# Learned estimates of DFT results for possibly hypothetical materials

formula & symmetry & functional & remark & highest phonon wavenumber at q = 0 (without LO–TO splitting) [cm-1] \\
\hline
Sr3ZrSe5 & Fmmm & ML-r²SCAN+U & without LO-TO splitting & 237 \\
BaPtV$_2$O$_8$ & P-3 & ML-r2SCAN & without LO-TO splitting & 951 \\
Rb$_2$Pt$_3$S$_4$ & Fddd & ML-r2SCAN & without LO-TO splitting & 372 \\
TbCrSe$_3$ & Pnma & ML-r²SCAN+rVV10 & without LO-TO splitting & 278 \\
Ca$_2$Sc$_2$O$_5$ & C2/m & ML-r2SCAN & without LO-TO splitting & 637 \\
AuRhMgSrO₅ & #9 & ML-r2SCAN & without LO-TO splitting & 656 \\
KNa2V3O9 & P-1 & ML-r2SCAN & without LO-TO splitting & 999 \\
SrScAlO$_4$ & P6$_3$22 & ML-r2SCAN & without LO-TO splitting & 842 \\
Cr$_2$ZrO$_8$ & Pmn2$_1$ & ML-r2SCAN & without LO-TO splitting & 1084 \\
LaMg2GeAu2F3 & Pmn21 & ML-r2SCAN & without LO-TO splitting & 378 \\
YRhB$_2$O$_6$ & C2/c & ML-r2SCAN & without LO-TO splitting & 1186 \\
BaSeO$_3$ & Pnma & ML-r2SCAN & without LO-TO splitting & 793 \\